Surrogate-model predictions

Task: estimate the ML-predicted HSE06 result for Nb on La's site next to W on La's site in rhombohedral LaAlO3 in R-3c (remark: shallow levels aren't counted).
Answer: E$_{CBM}$ - E(1−/2−) 0.39 eV

Q: What does ML-HSE06 give for a Li dopant on an Al site neighboring a Na interstitial (Li$_\text{Al}$–Na$_\text{i}$) in α-aluminium oxide?
A: The binding energy of the complex for (Li$_\text{Al}$-Na$_\text{i}$)$^{1-}$ formed from Li$_\text{Al}^{2-}$ + Na$_\text{i}^{1+}$ (energy released on pairing) is 1.48 eV.

Task: estimate the ML-HSE06 result for a B dopant on an Al site neighboring a Co interstitial (B$_\text{Al}$–Co$_\text{i}$) in zinc-blende aluminium arsenide.
Answer: binding energy of the complex for (B$_\text{Al}$-Co$_\text{i}$)$^{1+}$ formed from B$_\text{Al}^{0}$ + Co$_\text{i}^{1+}$ (energy released on pairing) 0.14 eV

Q: What does estimated HSE06 give for a Cl dopant on a C site neighboring a Mn interstitial (Cl$_\text{C}$–Mn$_\text{i}$) in 3C-carborundum?
A: The binding energy of the complex for (Cl$_\text{C}$-Mn$_\text{i}$)$^{3+}$ formed from Cl$_\text{C}^{2+}$ + Mn$_\text{i}^{1+}$ (energy released on pairing) is -0.2 eV.